Rough figures, taken from calculations and perturbed at random.

This section concerns the W0.75Mo0.25S2/In2Se3-oct vdW heterojunction (remark: this method failed a lab check: barrier for holes), whose band offset VBM(In2Se3-oct) − VBM(Mo0.25W0.75S2) in approximate r2SCAN+rVV10 with HSE06 band edges is about -1.0 eV.
Here the band offset VBM(PtSe2) − VBM(PtS2) for the PtS2/PtSe2 vdW heterojunction (remark: this method failed a lab check: barrier for holes) is given by approximate r2SCAN+rVV10 with HSE06 band edges as about 0.83 eV.
The approximate r2SCAN+rVV10 with HSE06 band edges value of the band offset VBM(In2Se3-oct) − VBM(MoSi2N4) for the MoSi2N4/In2Se3-oct vdW heterojunction (remark: this method failed a lab check: barrier for holes) is about -0.20 eV.
Turning to the AlOCl/Ca(OH)2 vdW heterojunction (remark: this method failed a lab check: barrier for holes), the approximate r2SCAN+rVV10 with HSE06 band edges band offset VBM(Ca(OH)2) − VBM(AlOCl) amounts to 2.69 eV.
Approximate r2SCAN+rVV10 with HSE06 band edges puts the band offset VBM(In2Se3-tet) − VBM(BiClTe) for the BiClTe/In2Se3-tet vdW heterojunction (remark: this method failed a lab check: barrier for holes) at 0.44 eV.
If approximate r2SCAN+rVV10 with HSE06 band edges is used for the MoSe2/SnSb2Te4 vdW heterojunction (remark: this method failed a lab check: barrier for holes), the resulting band offset VBM(SnSb2Te4) − VBM(MoSe2) is 0.52 eV.
